Surrogate-model predictions

When Sb on Hf's site next to Ta on Hf's site in HfZrO4 in Pc (an ordered alloy) is calculated with estimated HSE06, the binding energy E_b (neutral defects, isolated defects minus complex) is 1.28 eV.
When As interstitial migration in garnet Y₃Al₅O₁₂ in Ia3̄d, #230 (triply positive) is calculated with surrogate HSE06, the migration barrier is 1.3 eV.
When N on C's site next to interstitial Mn in C in Fd-3m is calculated with surrogate HSE06, the binding energy E_b (N_C[+] + Mnᵢ[+] -> (N_C-Mnᵢ)[2+], isolated defects minus complex) is 0.56 eV.
We ran surrogate HSE06 on a pair made of an O antisite on the Ti site and a Br-on-O substitution (O_Ti–Br_O) in anatase (TiO₂) and found that its binding energy E_b (Br_O[+] + O_Ti[2−] -> (Br_O-O_Ti)[−], isolated defects minus complex) is 1.62 eV.
We ran surrogate HSE06 on a pair made of a Ca-on-Al substitution and a Be-on-Al substitution (Ca_Al–Be_Al) in sapphire (Al₂O₃) and found that its binding energy E_b (neutral defects, isolated defects minus complex) is 1.14 eV.
We ran ML-HSE06 on a pair made of a Mo-on-Ga substitution and a C-on-O substitution (Mo_Ga–C_O) in beta-Ga₂O₃ in C2/m, #12 (remark: shallow levels aren't counted) and found that its (+/0) donor level above the valence band is 2.9 eV.
When a pair made of a Zr-on-Hf substitution and an As-on-O substitution (Zr_Hf–As_O) in monoclinic HfO₂ is calculated with ML-estimated HSE06, the binding energy E_b (As_O[7+] + Zr_Hf[0] -> (As_O-Zr_Hf)[7+], isolated defects minus complex) is 0.06 eV.
When Ag on La's site next to Re on La's site in hexagonal La2O3 in P-3m1 is calculated with ML-HSE06, the binding energy E_b (Fermi energy at mid-gap, isolated defects minus complex) is 0.81 eV.
When a pair made of an O interstitial and a Zn-on-Sr substitution (Oᵢ–Zn_Sr) in antiferrodistortive SrTiO₃ is calculated with ML-HSE06, the binding energy E_b (Zn_Sr[0] + Oᵢ[0] -> (Zn_Sr-Oᵢ)[0], isolated defects minus complex) is 0.36 eV.
We ran surrogate HSE06 on a pair made of a Zr-on-B substitution and a Cl-on-N substitution (Zr_B–Cl_N) in zincblende BN (remark: shallow levels aren't counted) and found that its (3+/2+) triple donor level above the valence band is 2.65 eV.
We ran ML-HSE06 on Sn interstitial migration in β-Si₃N₄ in P6₃/m, #176 (singly positive) and found that its migration barrier is 0.17 eV.
When As on Si's site next to Zn on Si's site in alpha-quartz SiO2 in P3221 is calculated with estimated HSE06 (remark: shallow levels aren't counted), the (+/0) donor level below the conduction band is 6.92 eV.
When a pair made of an Y-on-Si substitution and a B-on-Si substitution (Y_Si–B_Si) in 4H-SiC in P6₃mc, #186 is calculated with ML-estimated HSE06, the binding energy E_b (B_Si[0] + Y_Si[0] -> (B_Si-Y_Si)[0], isolated defects minus complex) is 1.35 eV.
We ran estimated r2SCAN on Ta migration by the vacancy mechanism in Si in Fd-3m (diamond-cubic, on Si's site, paired with a vacancy of Si, charge +1) and found that its migration barrier is 2.05 eV.
We ran ML-predicted HSE06 on a pair made of Cr at an interstitial site and substitutional vanadium in diamond-cubic Ge in Fd3̄m, #227 and found that its binding energy E_b (Fermi energy at mid-gap, isolated defects minus complex) is 1.06 eV.
We ran ML-estimated HSE06 on Te on O's site next to Zr on In's site in bixbyite In2O3 in Ia-3 and found that its binding energy E_b (Te_O[4+] + Zr_In[+] -> (Te_O-Zr_In)[5+], isolated defects minus complex) is -1.1 eV.